Cu2BaSiTe4 [I-4]; ML-HSE; estimated Eg 1.29 eV
CdTl₂I₃Cl [Immm]; ML-HSE; estimated Eg 2.75 eV
CoSn3O7 [P-1]; ML-HSE; estimated Eg 1.96 eV
CaNi6Si2 [P4/mmm]; ML-HSE; estimated Eg 0.00 eV
NbCrO₄ [I4₁md]; ML-HSE; estimated Eg 3.34 eV
Fe₂MnO₆ [P4₂/mnm]; ML-HSE; estimated Eg 0.29 eV
HgBiYO₄ [C2/m]; ML-DD-RSH-CAM with spin-orbit coupling; estimated Eg 3.62 eV
Na₂BO₃ [Imm2]; ML-HSE; estimated Eg 4.24 eV
CsSc₃In₃BrO₂F₂₀ [P1̄]; ML-GW (G₀W₀@r2SCAN); estimated Eg 6.80 eV
PbCdCa [P6̄2m]; ML-HSE; estimated Eg 0.00 eV
Bi₂AgCa [P4/mmm]; ML-GW (G₀W₀@HSE06); estimated Eg 0.13 eV
C₂₀H₂₈B₂O₁₀ [P1̄]; ML-HSE; estimated Eg 3.86 eV
Cu2Mn(PO4)2 [P1]; ML-HSE; estimated Eg 2.65 eV
In₂₇LiAs₂₇I [R3]; ML-HSE; estimated Eg 0.51 eV
Sc₂SbAsO₆ [R3̄]; ML-HSE; estimated Eg 3.25 eV
CuCl2 [C2/m]; ML-HSE; estimated Eg 2.77 eV
HgAg₄Br₄Cl [P1]; ML-HSE; estimated Eg 1.33 eV
CuKS₄ [C2/c]; ML-HSE; estimated Eg 2.11 eV
HgLiKS₂ [I4̄m2]; ML-HSE; estimated Eg 1.99 eV
TbS [Pm-3m]; ML-HSE (remark: 4f levels left out); estimated Eg 0.00 eV
Al₄Eu₃Li₆Si₃S₁₈ [P1]; ML-HSE; estimated Eg 2.88 eV
IrBiO₄ [P2₁/c]; ML-HSE; estimated Eg 0.11 eV
Ni4O(PO4)2 [P-1]; ML-HSE; estimated Eg 4.49 eV
CaBa₃N₂Br₂ [Cm]; ML-HSE; estimated Eg 2.34 eV
Zr₂BaO₅ [Pbcn]; ML-HSE; estimated Eg 5.35 eV
CoRaC₂ [P4₁22]; ML-HSE; estimated Eg 0.98 eV
RuCrCa₆N₆ [F4̄3m]; ML-HSE; estimated Eg 0.82 eV
Zn₅MnSc₆ [Immm]; ML-HSE; estimated Eg 0.00 eV
Ba4Ta3VO12 [R3m]; ML-HSE; estimated Eg 0.12 eV
CuSrKH₄ [P2₁/m]; ML-HSE; estimated Eg 3.63 eV
Ge₃Te₂S [P3m1]; ML-HSE06 with spin-orbit coupling; estimated Eg 0.61 eV
Be₂CdSe₂S [Imm2]; ML-G0W0 with spin-orbit coupling; estimated Eg 3.85 eV